Estimates, from a fitted model

# ML-estimated volume per atom of Pb3In2Se2: 28.6 Å³

K2AgCl3; ML-estimated volume per atom; 27.7 Å³

Furthermore, Sc0.2Cr1.8O3 exhibits an ML-estimated volume per atom of 9.87 Å³/atom.

Ta3IrCl6 -> ML-estimated volume per atom: 22.8 Å³

The ML-estimated volume per atom V₀ of Cd6Ni4Ge4As15 is 22 Å³.

GaC6P5Sb5F5 (space group P21) sample notes — ML-estimated atomic volume should be 23 Å³.

The ML-estimated volume per atom V₀ of Cs2CuGeO4 is of order 19.19 Å³.

Recall: the ML-estimated volume per atom V₀ of Sm4RuAu is 29 Å³/atom.

Just to confirm, the room-temperature ML-estimated atomic volume of Zr3Si3W2 is 16.73 Å³.

Furthermore, Dy2VCrO6 exhibits an ML-estimated average atomic volume of 11.17 Å³/atom.

-- ML-estimated volume per atom of KTbAs2H2CO7 is 13.78 Å³